AsIrBGa2 (P4/mmm) | ML-DFT-r2SCAN | daylight through a 10 nm film: 28.3 %
CuPt9Pd2 (P4/mmm) | ML-DFT-r2SCAN | rms Fermi velocity: 3.71 ×10⁵ m/s
tetragonal PrSF(001)/cubic RbBr(100) stack | ML-r²SCAN+rVV10 with HSE06 band edges (remark: 4f levels left out) | conduction offset (film less substrate): -2.68 eV
Mg6IrPt (Amm2) | ML-r²SCAN+rVV10 | elastic constant (C11): 126 GPa
KCrP2TeS6 (C2) | ML-r²SCAN+rVV10 | distance to the next conduction band of its spin: 0.02 eV
SrNiCuGa (R3m) | ML-DFT-r2SCAN | Poisson ratio: 0.308
rhombohedral CsICl2(11-20)/rhombohedral SrZrN2(10-14) stack | ML-r²SCAN+rVV10 with HSE06 band edges | conduction offset (film less substrate): 0.02 eV
K2ThSi4O11 (P1) | ML-r²SCAN shifted to the HSE06 gap | birefringence at long wavelengths: 0.0125
Sc2RhAlSi (P63/mmc) | ML-DFT-r2SCAN | resistivity times mean free path: 21.9 ×10⁻¹⁶ Ω m²
cubic Ir(100)/cubic CsH(110) interface | ML-r²SCAN+rVV10 | shortest distance across: 1.70 Å
Hf4NiAg3 (P4/mmm) | ML-DFT-r2SCAN | interband ε2 (1.5 eV): 15.9
Cu2RhF6 (Pnnm) | ML-DFT-r2SCAN | log moment slope with log volume: -0.03
BaSrCa3La3Ni2 (P-1) | ML-r²SCAN+rVV10 | elastic constant (C12): 13 GPa
Tl2TeS2 (I41md), neutral S monovacancy, S-rich limit | ML-r²SCAN+rVV10 | unrelaxed formation energy: 1.99 eV
Ba2Cu2In (R-3m) | ML-r²SCAN+rVV10 | magnetisation: 0.031 T
AlSe2 (P1), N-for-Se substitution, in the growth regime where the defect forms most readily | ML-r²SCAN+rVV10 with HSE06 band edges (remark: further charges may be stable) | formation energy with Fermi level at valence band top (charge -1): 3.38 eV
Cr2VMoF6 (R3) | ML-r²SCAN+U | vibrational free energy (200 K): 35.3 meV/atom
BiAuS2 (R-3m) | ML-r²SCAN+rVV10 and r²SCAN | strongest infrared line's intensity: 885 km/mol
La4Ni3P8Pt4Rh (P4/mmm) | ML-DFT-r2SCAN | elastic constant (C13): 108 GPa
orthorhombic SrSn(010)/orthorhombic Ca3GeO(011) interface | ML-r²SCAN+rVV10 | shortest distance across: 2.82 Å
AgZn2GaO4 (I-42m) | ML-DFT-r2SCAN | mean phonon frequency: 306 cm-1
rutile RuO2(100)/CsCl-type YbCd(110) interface | ML-r²SCAN+rVV10 | shortest distance across: 2.13 Å
AlHf4Zr3C8 (R-3m) | ML-DFT-r2SCAN | resistivity times mean free path: 20.4 ×10⁻¹⁶ Ω m²
BaRh2Ge2 (I4/mmm) | ML-DFT-r2SCAN | reflectance (450 nm): 42.4 %